# Values estimated by a neural network for possibly hypothetical materials (not calculations)

Calculations on Na₂Ni₃(AsO₄)₂(OH)₂ (P1̄) with ML-r2SCAN+U and HSE06 yield a static dielectric constant ε0 of 8.2.

Calculations on CrO(PO₄) (P1̄) with ML-r2SCAN+U and HSE06 yield a static dielectric constant ε0 of 9.4.

Calculations on K2Ni(SeO3)2 (R-3m) with ML-r2SCAN yield a static dielectric constant ε0 of 7.8.

With ML-r2SCAN+U+rVV10 and HSE06, we obtain for Ba₃Fe₂O₅Br₂ (I4/mmm) a static dielectric constant ε0 of 16.2.

Calculations on Sr3GeTe4 (Pmn21) with ML-r2SCAN and r2SCAN+rVV10 yield a static dielectric constant ε0 of 24.3.

With ML-r2SCAN and r2SCAN+rVV10, we obtain for NaAsS₂ (C2/c) a static dielectric constant ε0 of 9.7.

With ML-r2SCAN, we obtain for K₃BaLi₃Ga₂O₇ (Pnma) a static dielectric constant ε0 of 12.4.

With ML-r2SCAN, we obtain for samarium zinc hafnium oxide (Sm₂ZnHfO₆) (P2₁/c) a static dielectric constant ε0 of 24.2.